# Output of a DFT surrogate for possibly hypothetical materials (not calculations)

Q: What does ML-PBEsol give for the Y-Cu-Al compound YCu$_{2}$Al$_{2}$ [I4/mmm]?
A: The electrical resistivity at 300 K is 10.3 μΩ cm.